Learned estimates of DFT results (not simulated directly)

## Cu$_7$Ga$_7$Mg$_{15}$S$_{29}$ [R3, #146]
ML-GW (G0W0@r2SCAN) results
estimated E$_{gap}$ with SO coupling: 2.66 eV

## NiSiO$_3$ (nickel metasilicate) [Pbca, #61]
ML-r2SCAN+U and HSE06 results
largest ω$_{LO}$ among the polar modes: 1144 cm-1